# ML estimates for real and hypothetical materials

[ML-r²SCAN+D4] C1 Cl1 Hg1 (C2/m, no. 12): shear modulus = 10 GPa
[ML-HSE06 + SOC] interface of Hg0.125Zn0.4375Cd0.4375S0.4375Te0.5625 with CdS grown on InP0.9375Sb0.0625(110) (remark: this method failed a lab check): hole barrier from the first layer into the second = 1.1 eV
[ML-r²SCANh] Mo3 O10 Sr1 (P21/c, no. 14): electronic permittivity = 4.2
[ML-r²SCAN+D4] Ac6MoO9Cl6 (P2/m): shear modulus = 34 GPa
[ML-r²SCAN+rVV10 with HSE06 band edges] cubic ThN(100)/orthorhombic BaGeO3(001) contact (remark: this method failed a lab check): electron barrier = 0.1 eV
[ML-r²SCAN+U and HSE06] Co1 Fe1 Ga2 O6 (R-3, no. 148): electronic permittivity = 4.9
[ML-r²SCAN with HSE06 band edges] F5 Ga1 Mg1 (C2221, no. 20), Ga-site Si (Si_Ga) (remark: further charges may be stable): transition level above valence band (+1/0) = 6.9 eV
[ML-r²SCAN with HSE06 band edges] Ge1 Nb2 O7 (P21/c, no. 14), Ge-on-Nb antisite (Ge_Nb), in the growth environment that most promotes this defect (remark: further charges may be stable): formation energy with Fermi level in mid gap = 0.9 eV
[ML-r²SCAN, quasi-harmonic to first order] Ga1 O6 Y3 (Cmc21, no. 36): mean linear thermal expansion at 300 K by r2SCAN = 8 10⁻⁶/K
[ML-r²SCAN+rVV10] RbMnSi4O6F8 (Pbam): shear modulus = 26 GPa
[ML-r2SCAN] Ce2 Er2 S9 Ti1 (Fdd2, no. 43): formation energy = -2.0 eV per atom
[ML-r²SCAN+rVV10] amorphous W78Fe12Si10 oxynitride with 49% N (remark: a learned potential made the glass): formation energy = -1.4 eV/atom